# Machine-learning estimates for possibly hypothetical materials (not simulated directly)

| compound | symmetry | theory | estimated smallest same-k valence-to-conduction gap with SOC [eV] |
|---|---|---|---|
| RbKCu2Se2 | P4mm | ML-HSE06 | 1.78 |
| YbPO4 | P2_1 | ML-HSE06 | 3.81 |